Predictions of a model fitted to DFT for possibly hypothetical materials.

Calculations on a Na-on-Ta antisite in natrotantite (Na2Ta4O11) with ML-HSE06 hybrid DFT (remark: further charges may be stable) yield a (0/1-) defect level above the top of the valence band of 1.7 eV.